Output of a DFT surrogate for possibly hypothetical materials (not calculations)

[ML-r2SCAN] Ti₃Cu₄ on an AlP(110) substrate: interface energy = 0.1 J/m²